Approximate values: calculated results with some random noise added.

This section concerns the PtTeS/GaSe vdW heterojunction, whose ΔE_c (top layer relative to the bottom layer) in approximate r²SCAN+rVV10 with HSE06 band edges is about -2.00 eV.
The approximate r2SCAN meta-GGA data give the segregation energy per defect for the Si-doped Cu Σ5(210) GB (tight-site substitution, 2× cell) as about -0.2 eV.
The approximate HSE06 hybrid DFT (0/-1) charge transition level below the CBM for a lanthanum substitutional on zirconium neighboring a magnesium substitutional on zirconium (La_Zr–Mg_Zr) in baddeleyite (zirconium dioxide) (remark: the host may rearrange around La_Zr–Mg_Zr(0); the host may rearrange around La_Zr–Mg_Zr(-1)) is 4.69 eV.
If approximate HSE06 + spin-orbit coupling is used for the in-film Se-on-Si substitution with 2 Ti and 2 Si neighbours at the a-Ti0.50Si0.50-on-Si contact (site 1, wide sample 9), the resulting shift in the Schottky barrier for electrons is about 0.0 eV.
If you need the (+1/0) charge transition level above the VBM for a beryllium substitutional on gallium neighboring a titanium substitutional on gallium (Be_Ga–Ti_Ga) in monoclinic gallium(III) oxide, approximate PBE0 gives about 1.20 eV.
The short answer is that the approximate r²SCAN with HSE06 band edges Φ_Bn for TiSi2 deposited on 6H-SiC(0001) (remark: this method failed its lab check) is 1.1 eV.
Next is Fe solute in hcp Co at 500 K, where approximate r2SCAN meta-GGA puts the strongest segregation energy at about -0.14 eV.
What does approximate r2SCAN meta-GGA give for the E_m (3D, upper bound) of vacancy-mediated indium diffusion on the hafnium sublattice in hafnia (HfO2) (P21/c, monoclinic, charge state -5) (remark: The guest and the vacancy have formal charges of one sign, so they may repel, and be kept together only by the definition)? about 3.4 eV.
For a system consisting of Si migration by the interstitial mechanism in GaP (F-43m, zinc-blende, charge 0), the approximate HSE06 hybrid DFT E_m (3D) is 1.2 eV.
The predicted shift in the Schottky barrier for electrons for sample 2 of the As-doped amorphous Ti0.50(Si,Ge)0.50 contact on Si0.5Ge0.5 (dopant replacing Si at film site 3, next to 7 Ti and 2 Si), using approximate HSE06 (VASP, unrelaxed, k points: 2), is 0.0 eV.
Q: What is the approximate r2SCAN meta-GGA (0/-1) charge transition level above the VBM for a nitrogen substitutional on sulfur neighboring a tungsten substitutional on molybdenum (N_S–W_Mo) in 2H-molybdenum disulphide? A: 0.35 eV.
